Output of a DFT surrogate for possibly hypothetical materials (not calculations):

compound  symmetry  case  method  remark  result
B4 Mg3 Sb2 Se12  P2₁  -  ML-r2SCAN  -  predicted band gap 2.1 eV
I-42d AgGaTe2(110) on Im-3 IrP3(110)  -  -  ML-r2SCAN+rVV10  this method failed a lab check  work of separation 1.3 J/m²
amorphous SiHfZrOxNy (Si:Hf:Zr = 77:13:10, O:N = 28:72)  -  -  ML-r2SCAN+rVV10  a learned potential made the glass  density 4.2 g/cm³
Cu2BeSnS4  I-42m  at 300 K  ML-r2SCAN+rVV10  -  isotopically pure lattice thermal conductivity 8 W/(m K)